Neural-network predictions for known or invented materials.

With ML-DFT-HSE06, we obtain for Ba4AsNO in Cmcm a birefringence magnitude of 0.081. With ML-DFT-HSE06, we obtain for Sn3Ba5B4F34 in R-3 a birefringence magnitude of 0.004. Calculations on Ga2In4Se6S3 in P21 with ML-r2SCAN and r2SCAN+rVV10 yield a birefringence magnitude of 0.059. Calculations on Ba3LiNF7 in R-3 with ML-DFT-r2SCAN yield a birefringence magnitude of 0.047. Calculations on BaKF3 in Pm-3m with ML-DFT-HSE06 yield a birefringence magnitude of 0.000. With ML-HSE06, on the structure from r2SCAN+U, of the electrons alone, at long wavelengths, we obtain for NiFe2MnSe2O2 in P-1 a birefringence magnitude of 0.581. Calculations on Mo3GaAl2Ac3O18 in Cc with ML-DFT-HSE06 yield a birefringence magnitude of 0.034. With ML-r2SCAN, of the electrons alone, at long wavelengths, we obtain for HgPb4SeS4 in I4/m a birefringence magnitude of 0.071. With ML-DFT-HSE06, we obtain for zinc metavanadate (ZnV2O6) in C2/m a birefringence magnitude of 0.261. With ML-r2SCANh, of the electrons alone, at long wavelengths, we obtain for ZnMgSiO4 in Imma a birefringence magnitude of 0.023. Calculations on Zr7Zn2O16 in R-3 with ML-DFT-r2SCAN yield a birefringence magnitude of 0.041. With ML-r2SCAN+U and PBEsol+U, we obtain for Gd2Sn(SO4)2(TeO3)2 in P-1 a birefringence magnitude of 0.120.